Estimates for ideal, clean interfaces

| formula | method | remark | interfacial work of separation [J m⁻²] |
|---|---|---|---|
| Ir$_{3}$Si$_{4}$(100) [Pnma] on top of dicobalt silicide (101) [Pnma] | ML-r2SCAN+rVV10 | - | 4.1 |
| copper(111) [Fm-3m] on top of TbNiSb(110) [F-43m] | ML-r2SCAN+rVV10 | this method failed a lab check: work of separation | 2.3 |
| Bi(0001) on PbO(001) (litharge structure) | ML-r2SCAN+rVV10 | this method failed a lab check: a work of adhesion's change between two substrates | 0.3 |
| samarium(0001) [P6$_{3}$/mmc] on top of nickel chloride (0001) [R-3m] | ML-r2SCAN+rVV10 | this method failed a lab check: work of separation | 1 |
| P6/mmm AlB2(0001) on P-1 CaGe2O5(010) | ML-r2SCAN+rVV10 | this method failed a lab check: work of separation | 1.1 |
| ruthenium(0001) [P6$_{3}$/mmc] on top of thulium(10-10) [P6$_{3}$/mmc] | ML-r2SCAN+rVV10 | - | 4.2 |
| tantalum nitride (100) [Fm-3m] on top of titanium aluminide (110) [P4/mmm] | ML-r2SCAN+rVV10 | - | 2.7 |
| Cu$_{3}$Al(021) [Pmmn] on top of Ti$_{3}$AlC(100) [Pm-3m] | ML-r2SCAN+rVV10 | - | 3 |
| chromium tetraboride (001) [Pnnm] on top of Ta$_{3}$AlC$_{2}$(0001) [P6$_{3}$/mmc] | ML-r2SCAN+rVV10 | - | 5.5 |
| TaRu(101) [P4/mmm] on top of YGe(001) [Cmcm] | ML-r2SCAN+rVV10 | - | 2.6 |
| strontium(111) on dimolybdenum carbide (111) | ML-r2SCAN+rVV10 | this method has passed no lab check, and failed one on pairs that react | 2.2 |
| arsenic(0001) [R-3m] on top of potassium aurate (011) [Pmmm] | ML-r2SCAN+rVV10 | this method failed a lab check: work of separation | 0.4 |
| P63/mmc Nd(0001) on Pm-3m MgAu(110) | ML-r2SCAN+rVV10 | - | 2.1 |
| LaPt$_{2}$(100) [Fd-3m] on top of potassium triselenide (010) [Cmc2$_{1}$] | ML-r2SCAN+rVV10 | this method failed a lab check: work of separation | 2.5 |
| NbRu(101) [P4/mmm] on top of rhenium(10-11) [P6$_{3}$/mmc] | ML-r2SCAN+rVV10 | - | 5.9 |
| Fm-3m LaMg3(110) on Fm-3m Ag(100) | ML-r2SCAN+rVV10 | - | 2 |
| aluminum antimonide (100) [F-43m] on top of barium orthoplumbate (001) [I4/mmm] | ML-r2SCAN+rVV10 | - | 1.7 |
| cerium(001) on B-terminated yttrium diboride (0001) | ML-r2SCAN+rVV10 | this method has passed no lab check, and failed one on pairs that react | 5.9 |
| Im-3m Na(110) on C2/m Ni3Sn4(20-1) | ML-r2SCAN+rVV10 | - | 1.3 |
| Fd-3m MgCu2(110) on P21/c Ba3As14(010) | ML-r2SCAN+rVV10 | this method failed a lab check: work of separation | 1.6 |
| niobium(110) [Im-3m] on top of Ba$_{4}$As$_{2}$O(110) [I4/mmm] | ML-r2SCAN+rVV10 | this method failed a lab check: work of separation | 1.1 |
| bismuth(01-12) [R-3m] on top of Cs$_{2}$P$_{3}$(001) [Fmmm] | ML-r2SCAN+rVV10 | this method failed a lab check: work of separation | 0.3 |
| sodium(110) [Im-3m] on top of yttrium disilicide (103) [I4$_{1}$/amd] | ML-r2SCAN+rVV10 | - | 1 |
| SrP(10-10) [P-62m] on top of copper tantalum telluride (110) [P-43m] | ML-r2SCAN+rVV10 | - | 1.3 |
| AuSn(10-11) [P6$_{3}$/mmc] on top of niobium carbide (100) [Fm-3m] | ML-r2SCAN+rVV10 | - | 1.6 |
| P4/mcc NbTe4(110) on Pm-3m TlCl(110) | ML-r2SCAN+rVV10 | this method failed a lab check: work of separation | 0.3 |
| ZrIr$_{3}$(110) [Pm-3m] on top of CuAu(101) [P4/mmm] | ML-r2SCAN+rVV10 | - | 3.5 |
| magnesium metavanadate (10-1) [C2/m] on top of scandium oxysulfide (0001) [P6$_{3}$/mmc] | ML-r2SCAN+rVV10 | - | 1.1 |
| CoSn(10-10) [P6/mmm] on top of gallium antimonide (111)A [F-43m] | ML-r2SCAN+rVV10 | this method failed a lab check: work of separation | 1.4 |
| P21/c Pd7Se2(001) on Fd-3m LaRu2(110) | ML-r2SCAN+rVV10 | - | 3.4 |
| bismuth vanadate (11-1) [C2/c] on top of Ho$_{2}$O$_{2}$Se(0001) [P-3m1] | ML-r2SCAN+rVV10 | - | 0.9 |
| beryllium(0001) [P6$_{3}$/mmc] on top of titanium disilicide (001) [Cmcm] | ML-r2SCAN+rVV10 | - | 2.4 |